Machine-learning estimates, not calculations

Calculations on the complex formed by In on the Hf site and a Hf-on-O antisite defect in baddeleyite-type HfO₂ with ML-HSE06 (remark: shallow levels aren't counted) yield a (0/+1) defect level above the top of the valence band of 3.92 eV.

With ML-predicted HSE06, we obtain for the complex formed by Cl on the C site and Ag on the Si site in β-SiC a binding energy Eb (isolated defects minus complex) for (Ag_Si-Cl_C)⁺¹ formed from Ag_Si⁻¹ + Cl_C⁺² of 3.72 eV.

With surrogate HSE06, we obtain for the complex formed by N on the O site and Ga on the Al site in theta-Al₂O₃ a binding energy Eb (isolated defects minus complex) for (Ga_Al-N_O)⁻¹ formed from Ga_Al⁰ + N_O⁻¹ of 0.17 eV.

Calculations on the complex formed by Zr on the Ga site and B on the Ga site in wurtzite GaN with ML-predicted HSE06 yield a binding energy Eb (isolated defects minus complex) for EF at midgap of 0.16 eV.

With ML-HSE06, we obtain for As on Ga's site next to Nb on Ga's site in β-Ga2O3 (C2/m) (remark: shallow levels aren't counted) a (+2/+4) defect level below the bottom of the conduction band of 2.06 eV.